# Estimates from a network trained on simulations for materials that may not exist

KRbSi4Sn2As8 in No. 8 was studied in ML-hybrid DFT (HSE06), where its predicted band gap equals 1.3 eV.

RbBr2Cl4 in No. 122 was studied in ML-hybrid DFT (HSE06), where its predicted band gap equals 0.8 eV.

KBrCl4 in No. 140 was studied in ML-hybrid DFT (HSE06), where its predicted band gap equals 3.5 eV.

Within ML-hybrid DFT (HSE06), CsAuI2Cl2 in No. 162 is found to have a predicted band gap of 1.6 eV.

Within ML-hybrid DFT (HSE06), C4H3N3O in No. 33 is found to have a predicted band gap of 4.3 eV.

Be2CSiN4 in No. 7 was studied in ML-G0W0 with spin-orbit coupling, where its predicted band gap equals 7.3 eV.

Within ML-hybrid DFT (HSE06), Ba7CaPt2O12 in No. 155 is found to have a predicted band gap of 3.7 eV.

Within ML-HSE06+D3, Li2YBiTe in No. 166 is found to have a predicted band gap of 0.8 eV.

Within ML-hybrid DFT (HSE06), Ti3Cr2SnBi3O15 in No. 5 is found to have a predicted band gap of 3.0 eV.

Within ML-DD-r2SCANH with spin-orbit coupling, Ag2InBTe4 in No. 2 is found to have a predicted band gap of 1.3 eV.

Within ML-hybrid DFT (HSE06), Zr3TiCuAg2Te7Se6 in P21 is found to have a predicted band gap of 0.0 eV.

Fe2ScSbS5 in No. 11 was studied in ML-hybrid DFT (HSE06), where its predicted band gap equals 1.5 eV.

Ni9AlSi2 in No. 123 was studied in ML-hybrid DFT (HSE06), where its predicted band gap equals 0.0 eV.

Within ML-hybrid DFT (HSE06), LaV3O9 in No. 15 is found to have a predicted band gap of 4.3 eV.

Within ML-GW (G0W0 from r2SCAN), K2LiRh3F12 in No. 166 is found to have a predicted band gap of 4.1 eV.

BiMoS2 in No. 11 was studied in ML-hybrid DFT (HSE06), where its predicted band gap equals 0.0 eV.

CaGa2S4 in No. 70 was studied in ML-hybrid DFT (HSE06), where its predicted band gap equals 4.0 eV.

Ba3Al2As4 in No. 15 was studied in ML-hybrid DFT (HSE06), where its predicted band gap equals 1.7 eV.

Ba2Ag4Ga3Sn in No. 115 was studied in ML-hybrid DFT (HSE06), where its predicted band gap equals 0.0 eV.

KLuMg2Cd4Te8 in No. 164 was studied in ML-hybrid DFT (HSE06), where its predicted band gap equals 2.0 eV.

HgZnBe2S4 in No. 121 was studied in ML-hybrid DFT (HSE06), where its predicted band gap equals 3.2 eV.

CdZnSe2 in No. 165 was studied in ML-DD-RSH-CAM with spin-orbit coupling, where its predicted band gap equals 1.7 eV.

Within ML-hybrid DFT (HSE06), ZnNi2F6 in P-31m is found to have a predicted band gap of 6.0 eV.

Within ML-hybrid DFT (HSE06), TlPrTe2 in R-3m (remark: 4f levels left out) is found to have a predicted band gap of 1.0 eV.

Within ML-hybrid DFT (HSE06), Cs2K4Al12Ge3Te24 in R-3 is found to have a predicted band gap of 2.4 eV.

Within ML-hybrid DFT (HSE06), CsNa2Li4B7O14 in No. 2 is found to have a predicted band gap of 6.5 eV.

Within ML-hybrid DFT (HSE06), BaSb2S4 in No. 63 is found to have a predicted band gap of 0.6 eV.

Cs2NbNiS4 in Fddd was studied in ML-hybrid DFT (HSE06), where its predicted band gap equals 2.4 eV.

Within ML-DD-r2SCANH, LaAl(BO3)2 in No. 148 is found to have a predicted band gap of 8.8 eV.

Within ML-HSE06+D3, Ba8Nb3ZnS12 in No. 65 is found to have a predicted band gap of 0.1 eV.

Within ML-hybrid DFT (HSE06), Ba2GaAsTe5 in No. 36 is found to have a predicted band gap of 1.1 eV.

Within ML-hybrid DFT (HSE06), La16SbIr4Se4S7 in Cmmm is found to have a predicted band gap of 0.0 eV.